compound	space group	method	interband ε2 (0.5 eV)
Br3Cl4N2Sc7Si	No. 214	ML-r²SCAN+rVV10	16.5